Estimates for ideal, clean interfaces

formula, method, remark, work of separation [J/m²]
Nb3Sn(111) (Pm-3n) on top of PrCd(100) (Pm-3m), surrogate r2SCAN+rVV10, -, 2.72
R-3m Bi2Te2S(0001) on I41/amd GdVO4(100), surrogate r2SCAN+rVV10, -, 0.26
Ca(111) on Zr-ended SrZrO3(101) (orthorhombic perovskite structure), surrogate r2SCAN+rVV10, this method failed a lab check: a work of adhesion's change between two substrates, 1.2
C2/m BaBiO3(10-1) on F-43m GaN(110), surrogate r2SCAN+rVV10, -, 1.55